BaCa2S3 [P-3m1, no. 164] was studied in ML-r2SCAN+rVV10, where its incompressibility equals 56 GPa. Within ML-r2SCAN+rVV10 with HSE06 band edges, the graphite/InSe monolayer junction (remark: this method failed a lab check) is found to have an n-SBH of 0.45 eV. Ga2SnS [I-42d] (temperature: 300) was studied in ML-r2SCAN+rVV10, where its average lattice thermal conductivity κ_L at room temperature without isotope scattering (Boltzmann transport equation, r2SCAN) equals 6.7 W/(m·K). Within ML-DFT-r2SCAN, Rh2WAl [I4/mmm] is found to have a formation energy from the elements of -0.50 eV atom⁻¹. Within ML-DFT-HSE06, Ag2MnSiSe2O2 [C2] is found to have an ε_∞ of 5.18. Within ML-DFT-r2SCAN, amorphous SiO2/HfO2 with an oxide layer of 75% In and 25% Pr (remark: a learned potential made the glass; this method failed a lab check; the HfO2 is largely crystalline) is found to have a ΔVt of -0.291 V. Within ML-r2SCAN+rVV10 with HSE06 band edges, a Si2N2O(110)/BaS(100) stack is found to have a valence-band edge of Si2N2O above that of BaS of -0.78 eV. Within ML-DFT-r2SCAN, amorphous Bi78W22 oxide (remark: a learned potential made the glass) is found to have a zero-frequency dielectric constant of 24.8. the junction between GaAs1−xSbx (x = 0.875) and In0.4375Al0.1875Ga0.375As, coherently strained to (001)-oriented InAs0.4375P0.5625 was studied in ML-HSE06 + spin-orbit coupling (remark: this method failed a lab check), where its valence-band edge of GaAs0.125Sb0.875 above that of In0.4375Al0.1875Ga0.375As equals 0.65 eV. Within ML-DFT-r2SCAN, Ca9La3Pt8Au16 [P-62m, no. 189] is found to have a free-carrier plasma frequency of 3.20 eV. Within ML-r2SCAN with HSE06 band edges, Na in an interstitial position in InAl(PO4)2 [C2/m, no. 12] (growth conditions most conducive to defect formation) (remark: further charges may be stable) is found to have an E_form (E_F at midgap) of 0.51 eV. the Y3SbSnS7(11-20) surface [P63, no. 173] was studied in ML-DFT-r2SCAN, where its surface formation energy equals 0.45 J m⁻². Within ML-r2SCAN with HSE06 band edges, a film of WB on 6H-SiC(000-1) (remark: this method failed a lab check) is found to have an n-SBH of 0.99 eV. Within ML-DFT-r2SCAN, crystalline Zr3Hf on top of a-Al2O3 (remark: a learned potential made the glass; this method failed a lab check) is found to have an effective work function of 3.62 eV. Within ML-DFT-r2SCAN, the C14H6N4O7(0 1 2) surface [P21, no. 4] is found to have an ionization potential (IP) of 6.37 eV. the Ca3Ti2O7(110)/CuAl(001) interface was studied in ML-r2SCAN+rVV10 (remark: this method failed a lab check), where its interfacial work of separation equals 1.59 J m⁻². the Mg2Zr3N5(4 0 -3) surface [C2/m, no. 12] was studied in ML-DFT-r2SCAN, where its vacuum work function equals 2.31 eV. Within ML-DFT-r2SCAN, MgZn2BPdRh4 [C222, no. 21] is found to have a predicted energy band gap of 0.00 eV. AlZnSiN3 [P21/m] was studied in ML-DFT-r2SCAN, where its ε_∞ equals 4.63. Bi2ZrO5 [Cmcm] was studied in ML-DFT-HSE06, where its ε_∞ equals 4.89. Y3W(PO4)4 [P1] was studied in ML-DFT-HSE06, where its predicted energy band gap equals 3.33 eV. Pt3Ir on top of a-HfO2 was studied in ML-DFT-r2SCAN (remark: a learned potential made the glass), where its unrelaxed interfacial separation energy per unit area equals 1.56 J m⁻². Within ML-r2SCAN with HSE06's shift, amorphous Hf66Ti34 oxynitride with 20% N (remark: a learned potential made the glass; this method failed a lab check) is found to have a predicted optical band gap E_g from the Tauc plot of 3.49 eV. Within ML-r2SCAN+U, MnWZrSe5 [Pmn21, no. 31] is found to have a predicted energy band gap of 0.23 eV.